formula	symmetry	case	functional	remark	result
Pt2CuCaO6	No. 12	-	ML-HSE06	-	optical dielectric constant 5.0
BaMgAsO4F	No. 15	La dopant on a Ba site (LaBa), in the growth that favours it most	ML-r²SCAN with HSE06 band edges	further charges may be stable	ΔHf (EF = E_VBM + Eg/2) -0.1 eV